Surrogate-model predictions

{"formula": "I4/m Ba₂CaWO₆(001) with a Fm3̄m Ba₂MgWO₆(100) overlayer", "xc": "ML-predicted r2SCAN+rVV10", "separation work [J m-2]": 2.92}
{"formula": "C2/c Li3TaO4(001) on I4/mcm KN3(001)", "xc": "ML-predicted r2SCAN+rVV10", "separation work [J m-2]": 0.54}
{"formula": "P6₃/mmc Os(101̄0) with a P6₃/mmc ZrNi₃(101̄0) overlayer", "xc": "ML-predicted r2SCAN+rVV10", "separation work [J m-2]": 6.19}
{"formula": "F4̄3m SiC(110) with a R3̄m Bi(0001) overlayer", "xc": "ML-predicted r2SCAN+rVV10", "remark": "this method failed a lab check: work of separation", "separation work [J m-2]": 1.08}
{"formula": "R3̄m KLaO₂(0001) with a R3m MoS₂(0001) overlayer", "xc": "ML-predicted r2SCAN+rVV10", "separation work [J m-2]": 0.27}
{"formula": "Pm3̄m YPd₃(110) with a Pm3̄m ThRh₃(111) overlayer", "xc": "ML-predicted r2SCAN+rVV10", "separation work [J m-2]": 3.2}
{"formula": "F4̄3m CuBr(110) with a P6₃/mmc CaIn₂P₂(101̄0) overlayer", "xc": "ML-predicted r2SCAN+rVV10", "separation work [J m-2]": 0.41}
{"formula": "Im-3m V(100) on Imm2 Cu2GeTe3(010)", "xc": "ML-predicted r2SCAN+rVV10", "separation work [J m-2]": 2.45}
{"formula": "P6₃/mmc Cd(101̄0) with a P4/mbm Ta₃B₂(111) overlayer", "xc": "ML-predicted r2SCAN+rVV10", "separation work [J m-2]": 2.64}
{"formula": "P-6m2 ZrTe(10-11) on Fm-3m TiC(100)", "xc": "ML-predicted r2SCAN+rVV10", "separation work [J m-2]": 1.99}
{"formula": "Pnma Ca₂Si(011) with a Pnma Ca₂Sn(001) overlayer", "xc": "ML-predicted r2SCAN+rVV10", "separation work [J m-2]": 1.15}
{"formula": "P2₁/m HfSe₃(001) with a Pm3̄m ScAl₃(100) overlayer", "xc": "ML-predicted r2SCAN+rVV10", "remark": "this method failed a lab check: work of separation", "separation work [J m-2]": 1.18}